Surrogate-model predictions

We ran estimated r2SCAN+rVV10 on a monoclinic TaSb2 (001)/tetragonal MoSi2 (101) junction and found that its work of separation is 2.83 J m-2. When a tetragonal ZrAl3 (101)/tetragonal BaTiO3 (110) junction is calculated with estimated r2SCAN+rVV10 (remark: this method failed a lab check: work of separation), the work of separation is 1.77 J m-2. We ran estimated r2SCAN+rVV10 on a cubic HfMo2 (100)/hexagonal ScB2 (11-20) junction and found that its work of separation is 5.1 J m-2. When a cubic Na (110)/trigonal Ba5Ta4O15 (0001) junction is calculated with estimated r2SCAN+rVV10 (remark: this method failed a lab check: work of separation), the work of separation is 0.77 J m-2.